- monoclinic C10H24Br2GeTa2 (space group C2/c): ML-r2SCAN+rVV10 mean electron effective mass 9.3 m_e
- amorphous Mg0.47B0.4Ti0.13O1.33: ML-r2SCAN with HSE06's shift (remark: a learned potential made the glass; this method failed a lab check) estimated Tauc gap 4.39 eV
- orthorhombic Ba6Bi6Se5S10 (space group Pmma): ML-r²SCAN (remark: without LO-TO splitting) highest zone-center phonon frequency 309 cm-1
- cubic Ba2FeMoO6 (barium iron molybdate) (space group Fm-3m), (111) surface: ML-r²SCAN work function 2.92 eV
- amorphous As25Se28Te47: ML-r2SCAN+D3 (remark: a learned potential made the glass) formation energy 0.08 eV/atom
- orthorhombic CsEr2Ag3Te5 (space group Cmcm): ML-r2SCAN+rVV10 (remark: 4f levels left out) estimated band gap 1.26 eV
- amorphous La0.5Ta0.44Hf0.06O1.97: ML-r2SCAN+rVV10 (remark: a learned potential made the glass) Young's modulus 88 GPa
- amorphous As88Al12 oxynitride with 33% N: ML-r²SCAN (remark: a learned potential made the glass) formation energy -1.42 eV/atom